Estimated by a model fitted to DFT

1. monoclinic hafnium(IV) oxide, Al-Hf pair (Al_Hf–Hf_i): estimated HSE06 binding energy (positive if they attract) (Al_Hf(-1) + Hf_i(+2) → Al_Hf–Hf_i(+1)) 1.73 eV
2. 4H-carborundum, Mg-O pair (Mg_C–O_i): surrogate HSE06 binding energy (positive if they attract) (Mg_C(+2) + O_i(+1) → Mg_C–O_i(+3)) 1.96 eV